Learned estimates of DFT results for materials that may not exist (not calculations).

Compound & Space group & Method & Result \\
\hline
F$\bar{4}$3m CuI(110) deposited on I4/mmm Sr$_{4}$As$_{2}$O(001) & - & ML-r²SCAN+rVV10 with HSE06 band edges & ΔE$_{v}$ (CuI relative to Sr$_{4}$As$_{2}$O) -0.41 eV \\
Ho$_{2}$Si$_{2}$O$_{7}$ & Pnma, no. 62 & ML-r2SCAN & bulk modulus B 138 GPa \\